ML estimates for possibly hypothetical materials (not simulated directly)

We ran ML-r2SCAN + SOC on C<sub>4</sub>H<sub>5</sub>B<sub>3</sub>I (P-1, #2) and found that its valence spin splitting is 0.00 meV.
We ran ML-r2SCAN + SOC on AuBi<sub>2</sub>GaSe<sub>6</sub>Sr<sub>2</sub> (P2<sub>1</sub>, #4) and found that its valence spin splitting is 38.93 meV.
When BeGe<sub>2</sub>K<sub>4</sub>Te<sub>8</sub>Zn (I-42m, #121) is calculated with ML-r2SCAN + SOC, the valence spin splitting is 0.14 meV.
When Sb<sub>13</sub>Tc<sub>6</sub>Tl<sub>4</sub> (C2/c, #15) is calculated with ML-r2SCAN + SOC, the valence spin splitting is 0.00 meV.
We ran ML-r2SCAN + SOC on AgGaSe<sub>3</sub>Zn (Cm, #8) and found that its valence spin splitting is 1.82 meV.
When Bi<sub>2</sub>MgO<sub>6</sub>Ti (P2<sub>1</sub>/c, #14) is calculated with ML-r2SCAN + SOC, the valence spin splitting is 0.00 meV.
We ran ML-r2SCAN + SOC on As<sub>2</sub>O<sub>8</sub>Rb<sub>3</sub>Tb (Pna2<sub>1</sub>, #33) and found that its valence spin splitting is 0.04 meV.
We ran ML-r2SCAN + SOC on Ba<sub>3</sub>Ge<sub>2</sub>N<sub>6</sub>Sr<sub>2</sub> (C2/c, #15) and found that its valence spin splitting is 0.00 meV.
We ran ML-r2SCAN + SOC on CsNiP<sub>2</sub>S<sub>9</sub>SnY (P-1, #2) and found that its valence spin splitting is 0.00 meV.
When Rb<sub>2</sub>Se (Fm-3m, #225) is calculated with ML-r2SCAN + SOC, the valence spin splitting is 0.00 meV.
When BaGeN<sub>2</sub> (Cmce, #64) is calculated with ML-r2SCAN + SOC, the valence spin splitting is 0.00 meV.
When CoF<sub>12</sub>LiMg<sub>4</sub> (P2<sub>1</sub>2<sub>1</sub>2, #18) is calculated with ML-r2SCAN + SOC, the valence spin splitting is 0.18 meV.